In₃Si₂Sb₄Au₃Se₁₇ (#15)
functional: ML-hybrid DFT (HSE06)
electronic dipole polarizability: 85 Å³ per formula unit

CaSr₃I₂N₂ (#166)
functional: ML-r²SCAN and r²SCAN+rVV10
electronic dipole polarizability: 27 Å³ per formula unit